Machine-learning estimates (not calculations)

## TcMo in No. 227, (111) surface plane
ML-r2SCAN results
tensile surface stress τ averaged over in-plane directions: 2.05 N/m

## SrCuScTeS2 in Cmcm, (010) surface
ML-r2SCAN+rVV10 results
tensile surface stress τ averaged over in-plane directions: -0.31 N/m

## YPdPt2 in No. 123, (001) surface plane
ML-r2SCAN results
tensile surface stress τ averaged over in-plane directions: 0.92 N/m

## BaSr2O3 in Immm, (011) surface
ML-r2SCAN results
tensile surface stress τ averaged over in-plane directions: 0.95 N/m

## Sc4Sb3S in No. 65, (201) surface plane
ML-r2SCAN results
tensile surface stress τ averaged over in-plane directions: 1.44 N/m

## TlCu2InS4 in I-4, (112) surface
ML-r2SCAN+rVV10 results
tensile surface stress τ averaged over in-plane directions: 0.21 N/m

## CuGaLi2 in No. 225, (111) surface plane
ML-r2SCAN results
tensile surface stress τ averaged over in-plane directions: 0.89 N/m

## La10Si3Sb3 in No. 189, (10-10) surface plane
ML-r2SCAN results
tensile surface stress τ averaged over in-plane directions: 0.95 N/m